# Properties predicted by machine learning for materials that may not exist

Calculations on tetragonal BeCa<sub>3</sub>Se<sub>4</sub> (P4/mmm) with ML-r²SCAN+rVV10 yield an effective mass (holes) of 0.74 mₑ.

Calculations on Zr<sub>0.35</sub>Hf<sub>0.34</sub>La<sub>0.31</sub>O<sub>1.1</sub>N<sub>0.5</sub> glass with ML-r²SCAN with HSE06's shift (remark: a learned potential made the glass; this method failed a lab check) yield an estimated Tauc gap of 3.44 eV.

Calculations on RbTlSe2 (I4/mcm) with ML-r2SCAN meta-GGA yield a formation energy per atom of -0.83 eV/atom.

Calculations on monoclinic BeBaKCl<sub>5</sub> (C2/c) with ML-r²SCAN+rVV10 yield a formation energy per atom of -2.35 eV/atom.

Calculations on interstitial magnesium diffusion in triclinic ordered Mg<sub>0.125</sub>Cd<sub>0.875</sub>Te (P-1) (ion charge: 2, path: the easiest) with ML-r²SCAN on a learned potential's paths yield an E<sub>m</sub> of 0.66 eV.

Calculations on the GaAs<sub>0.3125</sub>P<sub>0.5</sub>Sb<sub>0.1875</sub>/Al<sub>0.0625</sub>Ga<sub>0.9375</sub>As<sub>0.75</sub>P<sub>0.25</sub> heterojunction on GaAs(001) with ML-HSE06 + spin-orbit coupling (remark: this method failed a lab check) yield a valence-band offset (first layer minus the second layer) of 0.16 eV.

With ML-r²SCAN+rVV10, we obtain for monoclinic ZrSc<sub>2</sub>Na<sub>2</sub>Se<sub>6</sub> (C2/m) a conduction-band effective mass of 0.75 mₑ.

With ML-r²SCAN+rVV10 with HSE06 band edges, we obtain for I-42d CuAlS2(110) on F-43m InP(111)B a valence-band offset (film minus the substrate) of -0.47 eV.

Calculations on NbP (101) [I4<sub>1</sub>md] deposited on GaO<sub>2</sub>H (100) [Pnma] with ML-r²SCAN+rVV10 with HSE06 band edges (remark: this method failed a lab check) yield a Φ<sub>Bn</sub> of 1.01 eV.

With ML-r2SCAN meta-GGA, we obtain for Fe<sub>56</sub>Si<sub>26</sub>P<sub>18</sub> glass (remark: a learned potential made the glass) a mass density (ρ) of 6.24 g/cc.

Calculations on Ge<sub>38</sub>Te<sub>31</sub>S<sub>24</sub>Si<sub>7</sub> glass with ML-r²SCAN+D3 (remark: a learned potential made the glass) yield a formation energy of -0.10 eV/atom.

With ML-r²SCAN+rVV10, we obtain for C<sub>40</sub>H<sub>12</sub>N<sub>21</sub>Si<sub>27</sub> glass (2.214 g/cm3) (remark: a learned potential made the glass) a Young's modulus of 150 GPa.